Crystal  Theory  Remark  Estimated optical band gap E_g from the Tauc plot [eV]
amorphous Si55P25Ca20 oxide  ML-r2SCAN with HSE06's shift  a learned potential made the glass; this method failed a lab check  7.2